Crystal, Symmetry, System, Method, Remark, Result
orthorhombic CuBaCl3, No. 63, -, ML-r2SCAN+rVV10, -, hole mass 7 m_e
YMo2In, Pmma, "Mo migration by the vacancy mechanism, path: the easiest", ML-r2SCAN on a learned potential's paths, -, migration barrier 1.7 eV
Sn20Si4P15, Pmma, -, ML-r2SCAN, -, bulk modulus 52 GPa
Sr4Ir5O16, P3m1, -, ML-r2SCAN, -, plasma frequency 1.1 eV
triclinic CuScBaSeS2, No. 1, -, ML-r2SCAN, -, mean electron mass 0.8 electron masses
amorphous Sb29S24As20Te18Si9, -, -, an ML model of a learned potential, -, density 4.6 g/cm³
amorphous HfO2-ZrO2-Al2O3-Lu2O3 (molar ratio 70.7:18.8:5.5:5), -, -, ML-r2SCAN+rVV10, a learned potential made the glass, Young's modulus 146 GPa
ScSb/InP (110) Schottky junction, -, -, ML-r2SCAN, -, interface energy 0.0 J/m²
tetragonal Hf2MgZnN4, No. 82, -, ML-r2SCAN, -, hole mass 1.7 m_e
triclinic C11H12I2N2OS2, No. 2, -, ML-r2SCAN+rVV10, -, mean electron mass 4 electron masses
V (110) on GaN (11−20) (wurtzite structure), -, -, ML-r2SCAN+rVV10, this method failed a lab check, work of separation 3.5 J/m²
Rh2Si/4H-SiC (000-1) Schottky junction, -, -, ML-r2SCAN, -, interface energy 1.4 J/m²
monoclinic lead(II) tellurite, No. 11, "v_O[0], O-rich", ML-r2SCAN+rVV10, -, defect formation energy 2.7 eV
orthorhombic AuPtBa2, No. 38, -, "ML-r2SCAN, quasi-harmonic to first order", -, mean linear thermal expansion at 300 K by r2SCAN 16 10⁻⁶/K
HfSn/F-terminated diamond (001) Schottky junction, -, -, ML-r2SCAN, -, interface energy -3.0 J/m²
amorphous Cu60P40 oxynitride with 19% N, -, -, ML-r2SCAN, a learned potential made the glass, static dielectric constant 9
orthorhombic AlLi2, No. 71, "v_Al[0], Al-rich", ML-r2SCAN, -, defect formation energy 1.3 eV
Ba16BiP7O24N8, Cm, "neutral Ba vacancy, Ba-rich", ML-r2SCAN, -, defect formation energy 4.7 eV
ZnCr2S4, Fd-3m, "(331) surface, from the bulk band edges", ML-r2SCAN, -, ionization potential 6.1 eV
orthorhombic BaBiO4Y (001), No. 62, from the bulk band edges, ML-HSE06, -, ionization potential 5.2 eV
a-Ho0.7Al0.3O1.5/AlGaAs2 insulator-semiconductor interface, -, -, ML-r2SCAN with hybrid band edges, a learned potential made the glass; this method failed a lab check; 4f levels left out, electron barrier 1.3 eV
orthorhombic Sb2NaTe, No. 63, "v_Na[0], Na-rich", ML-r2SCAN, -, defect formation energy 1.8 eV
rhombohedral InCdAsS, No. 160, "Li_Cd, at the allowed chemical potentials that minimize its formation energy", ML-r2SCAN+rVV10 with HSE06 band edges, further charges may be stable, formation energy with Fermi level in mid gap 0.6 eV
monoclinic SnSrBa2Te4, No. 10, -, ML-r2SCAN+rVV10, -, estimated band gap 1.9 eV
orthorhombic Sc3AsS2, No. 71, -, ML-r2SCAN+rVV10, -, energy of formation -2.0 eV per atom
rhombohedral Ta4SnBa6O18 (01-15), No. 166, from the bulk band edges, ML-r2SCAN, -, ionization potential 5.4 eV
BN (0001) (P63/mmc) with a ScAl3 (100) (Pm-3m) overlayer, -, -, ML-r2SCAN+rVV10 with HSE06 band edges, this method failed a lab check, electron barrier 2.2 eV
amorphous SiO2-TiO2-ZrO2 (molar ratio 40:35:25), -, -, ML-r2SCAN+rVV10, a learned potential made the glass, formation energy -3.2 eV/atom
Mg3Zr2Ti10Al6, Amm2, -, ML-r2SCAN, -, estimated band gap 0.0 eV
trigonal SnCrFrCl6, No. 149, -, ML-r2SCAN+U+rVV10, -, hole mass 13 m_e
trigonal Hf12Sm3N16, No. 150, -, ML-r2SCAN+rVV10, -, energy of formation -2.0 eV per atom
orthorhombic PuNpSnO2, No. 63, -, ML-r2SCAN, -, energy of formation -2.5 eV per atom